According to ML-r2SCAN+rVV10, amorphous (SiO2)0.582(Al2O3)0.188(SrO)0.206(B2O3)0.024 (remark: a learned potential made the glass) has a formation energy of -3.12 eV/atom. At the ML-r2SCAN+rVV10 level, amorphous (HfO2)0.83(Al2O3)0.17 (remark: a learned potential made the glass) shows a formation energy of -3.60 eV/atom.